Task: estimate the ML-r2SCAN+rVV10 result for BiPdRh3Au5 in P-62m.
Answer: estimated band gap 0.0 eV

Task: estimate the ML-PBEsol result for hexagonal Eu2Mg3P5Zn5 in P6_3/mmc, no. 194.
Answer: estimated band gap 0.0 eV

Q: What does ML-r2SCAN+U+rVV10 give for monoclinic AgH10Mn6O6 in C2/c, no. 15?
A: The estimated band gap is 1.7 eV.

Task: estimate the ML-r2SCAN+rVV10 result for triclinic C18H12Cl2N2O in P1, no. 1.
Answer: estimated band gap 2.8 eV